ML-r2SCAN gives La2Rh3C2 (space group C2/m) a formation enthalpy of -0.44 eV atom⁻¹. ML-r2SCAN gives NiPtO3 (space group R-3, #148) a formation enthalpy of -0.87 eV atom⁻¹. ML-PBEsol gives LuMnPb2 (space group Pbam, #55) a formation enthalpy of -0.08 eV atom⁻¹. ML-r2SCAN gives BeHf28N35 (space group I4/m, #87) a formation enthalpy of -1.87 eV atom⁻¹. ML-r2SCAN gives Nb5B3 (space group I4/mcm) a formation enthalpy of -0.57 eV atom⁻¹. ML-r2SCAN gives Cs3CeF7 (space group Cm, #8) a formation enthalpy of -3.51 eV atom⁻¹. ML-r2SCAN gives HfScV6Fe8Pd (space group P3, #143) a formation enthalpy of -0.08 eV atom⁻¹. ML-r2SCAN predicts that Ca3TiGa3N8 (space group R-3m, #166) has a formation enthalpy of -0.75 eV atom⁻¹. ML-r2SCAN+rVV10 gives NbW7Se16 (space group P-6m2) a formation enthalpy of -0.63 eV atom⁻¹. ML-r2SCAN+rVV10 predicts that TbICl2 (space group C2/m) has a formation enthalpy of -2.33 eV atom⁻¹. ML-r2SCAN+rVV10 gives Ca11InSb9 (space group Iba2) a formation enthalpy of -1.16 eV atom⁻¹. ML-r2SCAN+rVV10 predicts that KSrAuSb (space group F-43m, #216) has a formation enthalpy of -0.73 eV atom⁻¹.